Surrogate-model predictions for known or invented materials (not simulated directly):

With ML-r²SCAN, we obtain for TmLu2Al8Cu2 (space group R-3m) a free-carrier plasma frequency of 3.96 eV.
With ML-GGA-PBEsol, we obtain for Ti5CN4 (space group P-6m2) an estimated band-gap energy of 0.00 eV.
Calculations on IrSi3P2 (space group P1) with ML-r²SCAN (remark: without LO-TO splitting) yield a highest optical phonon frequency at Γ of 545 1/cm.
With ML-r2SCAN with hybrid band edges, we obtain for amorphous SrO on InSb (remark: a learned potential made the glass; this method failed a lab check) a conduction band discontinuity (SrO relative to InSb) of 2.24 eV.